Within ML-r²SCAN+rVV10, glassy SiWSrOx (Si:W:Sr = 79:11:10) (remark: a learned potential made the glass) is found to have a formation energy relative to the pure elements of -2.90 eV per atom.

rhombohedral Sr2Pd6ZnSb [#166] was studied in ML-r2SCAN, where its enthalpy of formation equals -0.59 eV per atom.

Within ML-r2SCAN, NdPt2As2 [I4/mmm] is found to have a shear modulus μ of 30.7 GPa.

Within ML-r²SCAN and r²SCAN+rVV10, tetragonal ScTiSbO6 [#102] is found to have a high-frequency dielectric constant ε_∞ of 4.92.